Machine-learning estimates, not calculations

{"formula": "HfZrO4", "sg": "Pc", "case": "nearest-neighbor pair of a Mn interstitial and Y on the Hf site, an ordered alloy", "xc": "surrogate HSE06", "E_B (neutral) [eV]": 3.35}
{"formula": "diamond cubic Si", "case": "nearest-neighbor pair of interstitial silicon and silver replacing a silicon atom", "xc": "ML-predicted HSE06", "complex binding energy for total charge +1 [eV]": 3.14}
{"formula": "bulk 2H-MoS2", "case": "F on S's site next to Ge on Mo's site", "xc": "ML-estimated HSE06", "binding energy of the -1 complex [eV]": 1.31}
{"formula": "monoclinic ZrO2", "case": "H_i-Li_i complex", "xc": "ML-HSE06", "defect-pair binding energy for H_i(-1) + Li_i(+1) → H_i–Li_i(0) [eV]": 0.53}
{"formula": "α-Al2O3", "case": "complex of calcium in place of one aluminum atom and scandium on the aluminum site", "xc": "ML-predicted HSE06", "binding energy of the neutral pair [eV]": 0.27}
{"formula": "low quartz (SiO2)", "case": "Si vacancy in the first coordination shell of a single Sc atom replacing Si", "xc": "ML-estimated HSE06", "binding energy, neutral complex from neutral partners [eV]": 2.88}
{"formula": "diamond", "case": "P_C-Be_i complex", "xc": "ML-predicted HSE06", "complex binding energy, P_C(0) + Be_i(0) + 2 e⁻ → P_C–Be_i(-2) [eV]": 1.06}
{"formula": "zinc-blende ZnS", "case": "Be_Zn substitutional defect with Cu substituting for Zn as its nearest neighbour", "xc": "ML-predicted HSE06", "energy lowering upon pairing, Be_Zn(0) + Cu_Zn(0) → Be_Zn–Cu_Zn(0) [eV]": 0.15}
{"formula": "rutile GeO2", "sg": "P42/mnm", "case": "nearest-neighbor pair of a C_O substitution and carbon replacing an oxygen atom", "xc": "estimated HSE06", "binding energy (positive if they attract) (Fermi level at mid-gap) [eV]": 4.59}
{"formula": "bulk hexagonal BN", "case": "F on N's site next to a vacancy of N", "xc": "ML-estimated HSE06", "binding energy (positive if they attract) (F_N(0) + v_N(-1) → F_N–v_N(-1)) [eV]": 1.37}
{"formula": "wurtzite AlN", "case": "nearest-neighbour pair of the C_N substitutional defect and N at an interstitial site", "xc": "ML-HSE06", "stabilization energy of the pair in C_N(+1) + N_i(+1) → C_N–N_i(+2) [eV]": 3.13}
{"formula": "bixbyite In2O3", "sg": "Ia-3", "case": "1NN complex of Li on the In sublattice with one O atom in an interstitial position", "xc": "ML-predicted HSE06", "pair binding energy (Li_In(-2) + O_i(0) → Li_In–O_i(-2)) [eV]": 0.65}
{"formula": "zinc-blende GaAs", "sg": "F-43m", "case": "Sr at a Ga site paired with a Fe atom at an interstitial site", "xc": "estimated HSE06", "E_B (neutral) [eV]": 1.18}
{"formula": "wurtzite GaN", "sg": "P63mc", "case": "F_i interstitial paired with a Mn_i interstitial", "xc": "ML-estimated HSE06", "energy released by the reaction F_i(-1) + Mn_i(+1) → F_i–Mn_i(0) [eV]": 1.04}
{"formula": "monoclinic HfO2", "case": "extra Na atom between lattice sites and an extra Cu atom between lattice sites on neighbouring sites", "xc": "ML-predicted HSE06", "binding energy of the pair in charge state -2 [eV]": 0.33}
{"formula": "3C-SiC", "case": "complex of silver replacing a silicon atom and a Zn_C substitution", "xc": "ML-predicted HSE06", "binding energy associated with Ag_Si(+1) + Zn_C(+1) → Ag_Si–Zn_C(+2) [eV]": 2.04}
{"formula": "diamond-cubic Ge", "sg": "Fd-3m", "case": "interstitial Cr next to interstitial H", "xc": "ML-predicted HSE06", "binding energy (attraction positive) for Cr_i(+1) + H_i(-1) → Cr_i–H_i(0) [eV]": 1.43}
{"formula": "hafnon (HfSiO4)", "case": "Cl_O substitution paired with a Zr atom occupying a Hf site", "xc": "ML-predicted HSE06", "energy gain upon Cl_O(+2) + Zr_Hf(0) → Cl_O–Zr_Hf(+2) [eV]": 0.11}
{"formula": "β-Ga2O3", "case": "single Li interstitial with the O_i defect as its nearest neighbour", "xc": "ML-HSE06", "binding energy for Li_i(+1) + O_i(0) → Li_i–O_i(+1) [eV]": 0.31}
{"formula": "beta-Si3N4", "sg": "P63/m", "case": "Si on the N sublattice as a nearest neighbour of substitutional Ga on the Si site", "xc": "ML-estimated HSE06", "energy lowering upon pairing, Ga_Si(0) + Si_N(+2) + 2 h⁺ → Ga_Si–Si_N(+4) [eV]": 4.04}
{"formula": "zinc-blende InP", "sg": "F-43m", "case": "nearest-neighbour pair of the K-on-In substitution and Hf at a site normally held by In", "xc": "estimated HSE06", "binding energy (positive if they attract) (Hf_In(+1) + K_In(0) → Hf_In–K_In(+1)) [eV]": 0.27}
{"formula": "crystalline InGaZnO4, with Ga and Zn ordered in rows", "case": "Li at a site normally held by In and the Si_In substitutional defect on neighbouring sites", "xc": "surrogate HSE06", "binding energy (positive if they attract) (Fermi level at the valence band's top) [eV]": 0.5}
{"formula": "cubic Y2O3", "sg": "Ia-3", "case": "Ge atom occupying an Y site paired with interstitial Na", "xc": "ML-predicted HSE06", "binding energy (positive if they attract) (Fermi level at mid-gap) [eV]": 0.26}
{"formula": "CuAu-I ordered InGaAs2", "sg": "P-4m2", "case": "Y atom occupying an In site next to interstitial Cl, an ordered alloy", "xc": "ML-predicted HSE06", "neutral complex dissociation energy [eV]": 0.35}